# Values estimated by a neural network for known or invented materials (not calculations)

According to ML-r2SCAN with HSE06 band edges, a Fe3Si/BeTe(001) Schottky contact (remark: this method failed a lab check) has an electron barrier of 2.05 eV.
According to ML-r2SCAN with HSE06 band edges, an Au atom occupying an O lattice site in tetragonal MoSrO4 (I41/a, #88) (remark: further charges may be stable) has a transition level above valence band (0/-1) of 3.91 eV.
At the ML-r2SCAN+rVV10 level, a film of Zn3P2(001) (P42/nmc) on BeS(100) (F-43m), coincidence cell 2 (remark: this method failed a lab check) shows a work of separation of 0.99 J/m².
According to ML-r2SCAN with HSE06 band edges, a Nb2Se3/3C-SiC(110) Schottky contact (remark: this method failed a lab check) has an electron barrier of 0.37 eV.
According to ML-HSE06, CoNb8Te3O32 (P1) has a predicted band gap of 2.36 eV.
At the ML-r2SCAN level, a-Ta18.7Zn7.5Ti4.3Ge2.3O67.3 (remark: a learned potential made the glass) shows a static dielectric constant of 18.1.
At the ML-r2SCAN level, Pd solute in hcp Co at 550 K shows a free energy of segregation to grain boundaries of -0.26 eV.
According to ML-r2SCAN, orthorhombic Ga9Cu2Y3 (Immm, #71) has a bulk modulus of 89 GPa.
At the ML-r2SCAN level, the (10-11) surface of V3Cr3Si2 (R32) shows a work function of 4.04 eV.
According to ML-r2SCAN+D3, amorphous As16Te35S49 (remark: a learned potential made the glass) has a predicted gap without tail states of 1.31 eV.
According to ML-r2SCAN+rVV10, a-La32.8Bi7.2O60 (remark: a learned potential made the glass) has a density of 6.62 g/cm³.
According to ML-r2SCAN+rVV10, rhombohedral Ac2CaO4(01-15) surface (R-3m, #166) has an ionization energy of 4.50 eV.
According to ML-r2SCAN, tetragonal Ga9MgSc2(100) surface (P4/mmm, #123) has a surface energy of 0.82 J/m2.
According to ML-r2SCAN, a neutral Au vacancy in Sc3AuN (R-3c) (Au-rich) has a defect formation energy of 3.32 eV.
At the ML-HSE06 level, a S antisite on the Mg site in monoclinic Zn2MgS3 (Cc, #9) (remark: further charges may be stable) shows a transition level above valence band (0/-1) of 2.13 eV.
At the ML-HSE06 level, C7H12As6 (P-1) shows a predicted band gap of 2.68 eV.
According to ML-r2SCAN, ZnPdScF7 (P21/c) has an electronic permittivity of 2.72.
According to ML-HSE06 + spin-orbit coupling, the In0.3125Ga0.6875As/In0.0625Ga0.9375As0.875P0.125 heterojunction, (001) orientation, at the in-plane lattice constant of GaAs (remark: this method failed a lab check) has a hole barrier from the first layer into the second of 0.17 eV.
At the ML-r2SCAN level, triclinic C14H10N4O6Zn (P-1, #2) shows an electronic permittivity by r2SCAN of 3.02.
According to ML-r2SCAN, monoclinic Cr3La2O12 (C2/c, #15) has a mean lattice thermal conductivity with one isotope of each element at 300 K by the Boltzmann equation in r2SCAN of 1.13 W/(m K).
At the ML-r2SCAN+rVV10 level, ZrTi2O6 (I41/amd) shows an energy of formation of -3.46 eV/atom.
According to ML-DD-r2SCANH with spin-orbit coupling, monoclinic Mg2Si3O8 (C2/m, #12) has a predicted band gap of 9.49 eV.
According to ML-r2SCAN, tetragonal IrSr2NaO6 (I4/m, #87) has a predicted band gap of 0.00 eV.
According to ML-r2SCAN, LiBaAcPuO6 (R3) has an energy of formation of -3.03 eV/atom.
According to ML-r2SCAN, a dilute Ni solute in Ru (P63/mmc) has a heat of solution from its element of 0.51 eV.
At the ML-r2SCAN level, Ta3Tc on amorphous ZrO2 (remark: a learned potential made the glass) shows a unrelaxed work of separation of 3.57 J/m².
At the ML-PBEsol level, orthorhombic GeSr2Sc6Zr6Sb6S3 (Immm, #71) shows an energy of formation of -1.13 eV/atom.
At the ML-r2SCAN level, the (100) surface of VO(PO4) (P42/mbc) (from the bulk band edges) shows an ionization energy of 8.95 eV.
According to ML-r2SCAN, amorphous NiCoZrP alloy (atomic ratio Ni:Co:Zr:P = 75:10:6:9) (remark: a learned potential made the glass) has a density of 8.50 g/cm³.
At the ML-r2SCAN level, Mg3La on amorphous HfO2 (remark: a learned potential made the glass; this method failed a lab check) shows an effective work function of 3.25 eV.
According to ML-r2SCAN, hexagonal Pa3Zr4LuGe3 (P-6m2, #187) has a plasma frequency of 2.42 eV.
At the ML-HSE06 level, triclinic C7H7NO3 (P-1, #2) shows a predicted band gap of 3.46 eV.